ML-DFT (r2SCAN) predicts that ZnCdGaS3 (Cm, #8) has a maximum thickness-shear electromechanical coupling coefficient k² of 2.5 %.

ML-r2SCAN+rVV10 predicts that GdBiSe3 (R3m, #160) has an elastic stiffness C44 of 17.9 GPa.

ML-DFT (r2SCAN) gives ordered AgGaSe0.5S1.5 (C2, #5) a highest shear-mode piezoelectric charge coefficient of 14.0 pC/N.

ML-DFT (r2SCAN) predicts that Li3Y6Ag3Te8S4 (R3m, #160) has a r²SCAN bandgap excluding SOC of 1.21 eV.